Estimated by a model fitted to DFT

Calculations on the YB12(110)/SiC(110) (F-43m) interface with ML-r2SCAN+rVV10 (remark: this method failed a lab check: work of separation) yield a work of separation of 4.48 J/m².
Calculations on the VB(010)/AgCu2PS4(010) interface with ML-r2SCAN+rVV10 (remark: this method failed a lab check: work of separation) yield a work of separation of 2.85 J/m².
Calculations on Pt3Sn(111) on CaMoO4(001) (scheelite structure) with ML-r2SCAN+rVV10 (remark: this method failed a lab check: a work of adhesion's change between two substrates) yield a work of separation of 0.56 J/m².
Calculations on the Zr5Al3C(0001)/Fe3Si(111) interface with ML-r2SCAN+rVV10 yield a work of separation of 3.83 J/m².
With ML-r2SCAN+rVV10, we obtain for the AgCd2GaS4(100)/GaAs(110) interface a work of separation of 0.65 J/m².
Calculations on Pnma NiSi(011) on I41/amd MoB(001) with ML-r2SCAN+rVV10 yield a work of separation of 3.31 J/m².
Calculations on TaB(111) (CrB structure) with a Hf(0001) overlayer with ML-r2SCAN+rVV10 (remark: this method has passed no lab check, and failed one on pairs that react) yield a work of separation of 4.88 J/m².
With ML-r2SCAN+rVV10, we obtain for Fm-3m LiBr(100) on R-3m Sr3P2O8(01-12) a work of separation of 0.55 J/m².
With ML-r2SCAN+rVV10, we obtain for K(110) on Nb2C(01−11) (anti-CdI2 structure) (remark: this method has passed no lab check, and failed one on pairs that react) a work of separation of 0.9 J/m².
Calculations on the Co2MnSi(111)/NaHoS2(0001) interface with ML-r2SCAN+rVV10 (remark: this method failed a lab check: work of separation) yield a work of separation of 1.28 J/m².
With ML-r2SCAN+rVV10, we obtain for Sn(100) on PbWO4(101) (scheelite structure) (remark: this method failed a lab check: a work of adhesion's change between two substrates) a work of separation of 0.37 J/m².
With ML-r2SCAN+rVV10, we obtain for the FeSe2(010)/MgTe(10-10) interface a work of separation of 0.68 J/m².
Calculations on the Al(110)/TaP(001) interface with ML-r2SCAN+rVV10 yield a work of separation of 3.57 J/m².
Calculations on the NbAs2(20-1)/Ac(111) interface with ML-r2SCAN+rVV10 yield a work of separation of 2.46 J/m².
Calculations on the Ag(110)/V3S(110) interface with ML-r2SCAN+rVV10 yield a work of separation of 2.09 J/m².
With ML-r2SCAN+rVV10, we obtain for Fm-3m Au(100) on Pm-3m YZn(110) a work of separation of 3.33 J/m².
With ML-r2SCAN+rVV10, we obtain for Pnma Ni2Si(101) on Cmc21 BaMgF4(010) (remark: this method failed a lab check: work of separation) a work of separation of 0.53 J/m².
With ML-r2SCAN+rVV10, we obtain for the Ta(110)/SnO(001) interface (remark: this method failed a lab check: work of separation) a work of separation of 1.52 J/m².
With ML-r2SCAN+rVV10, we obtain for the AlP(110)/CaI2(0001) interface a work of separation of 0.19 J/m².
Calculations on the Na4OI2(001)/MgS(100) interface with ML-r2SCAN+rVV10 yield a work of separation of 0.24 J/m².
Calculations on the TiRe(110)/Nb3Sn(100) interface with ML-r2SCAN+rVV10 yield a work of separation of 4.47 J/m².
With ML-r2SCAN+rVV10, we obtain for B-terminated Ta2B(001) (CuAl2 structure) with a Re(0001) overlayer (remark: this method has passed no lab check, and failed one on pairs that react) a work of separation of 5.56 J/m².
With ML-r2SCAN+rVV10, we obtain for the TiSi2(010) (Cmcm)/cubic La(110) interface a work of separation of 3.08 J/m².
With ML-r2SCAN+rVV10, we obtain for the Th(111)/Ga2AsP(100) [zincblende (110)] interface (remark: this method failed a lab check: work of separation) a work of separation of 2.32 J/m².